Machine-learning estimates, not calculations

ML-r2SCAN+rVV10 predicts that Cmce P(010) on Pnma TlAgTe(001) has a work of separation W_sep of 0.29 J m⁻².

ML-r2SCAN+rVV10 gives Zn (0001) on Si-terminated V3Si (111) (remark: this method has passed no lab check, and failed one on pairs that react) a work of separation W_sep of 2.46 J m⁻².